Neural-network predictions (not calculations).

Calculations on trigonal silver palladium fluoride Ag2PdF6 (P-3) with ML-r2SCAN0 (remark: without LO-TO splitting) yield a highest optical phonon frequency at Γ of 572 cm-1.